Machine-learning estimates, not calculations

diamond cubic Si [Fd-3m], Sb on Si's site next to interstitial Fe
functional: ML-predicted HSE06
binding energy (positive if they attract) (Sb_Si(+1) + Fe_i(+1) → Sb_Si–Fe_i(+2)): -0.4 eV

monoclinic HfO₂, F in an interstitial position paired with Se replacing O
functional: ML-HSE06
binding energy (positive if they attract) (Se_O(0) + F_i(-1) → Se_O–F_i(-1)): 0.52 eV

zinc-blende GaAs [F-43m], Al on Ga's site next to In on Ga's site
functional: surrogate HSE06
binding energy (positive if they attract) (Al_Ga(0) + In_Ga(0) → Al_Ga–In_Ga(0)): -0.01 eV

β-Ga2O3 [C2/m], Mo on Ga's site next to interstitial N
functional: estimated HSE06
binding energy (positive if they attract) (Mo_Ga(+1) + N_i(-1) → Mo_Ga–N_i(0)): 1.19 eV

C-type Sc₂O₃, vacancy on the Sc sublattice paired with Y replacing Sc
functional: surrogate HSE06
binding energy (positive if they attract) (Fermi level at the conduction band's bottom): 0.19 eV

α-quartz SiO2 [P3221], C on O's site next to Lu on Si's site
functional: estimated HSE06
binding energy (positive if they attract) (Fermi level at mid-gap): 0.63 eV

AlN, Fe replacing Al paired with B replacing Al
functional: ML-predicted HSE06
binding energy (positive if they attract) (B_Al(+1) + Fe_Al(0) → B_Al–Fe_Al(+1)): 0.32 eV

2H-WSe2 [P63/mmc], In on W's site next to Ta on W's site
functional: ML-predicted HSE06
binding energy (positive if they attract) (In_W(0) + Ta_W(-1) → In_W–Ta_W(-1)): 0.04 eV

4H-SiC [P63mc], As on C's site next to interstitial N
functional: surrogate HSE06
binding energy (positive if they attract) (As_C(+1) + N_i(0) → As_C–N_i(+1)): -0.49 eV

hexagonal La₂O₃ [P-3m1, #164], Li in an interstitial position paired with H in an interstitial position
functional: ML-HSE06
binding energy (positive if they attract) (H_i(-1) + Li_i(-1) → H_i–Li_i(-2)): 0.01 eV

CuAu-I ordered In₀.₅Ga₀.₅As [P-4m2, #115], P replacing In paired with P replacing Ga, ordered alloy
functional: ML-predicted HSE06
binding energy (positive if they attract) (P_Ga(0) + P_In(0) → P_Ga–P_In(0)): 0.51 eV

2H-MoS₂ [P6₃/mmc, #194], Sc replacing Mo paired with As replacing S
functional: estimated HSE06
binding energy (positive if they attract) (As_S(-1) + Sc_Mo(-1) → As_S–Sc_Mo(-2)): -0.26 eV

GaN, C in an interstitial position paired with As replacing N
functional: surrogate HSE06
binding energy (positive if they attract) (As_N(0) + C_i(0) → As_N–C_i(0)): 0.3 eV

zinc-blende Si₀.₅Ge₀.₅, Hf replacing Ge paired with B replacing Si, ordered alloy
functional: ML-estimated HSE06
binding energy (positive if they attract) (B_Si(-1) + Hf_Ge(0) → B_Si–Hf_Ge(-1)): 0.27 eV

MgO, F replacing O paired with C replacing Mg
functional: estimated HSE06
binding energy (positive if they attract) (between neutral defects): 2.4 eV

HfSiO₄ [I4₁/amd, #141], C in an interstitial position paired with La replacing Si
functional: estimated HSE06
binding energy (positive if they attract) (Fermi level at the valence band's top): 0.13 eV

monoclinic ZrO₂, H in an interstitial position paired with Si replacing O
functional: ML-predicted HSE06
binding energy (positive if they attract) (Si_O(0) + H_i(+1) → Si_O–H_i(+1)): 1.23 eV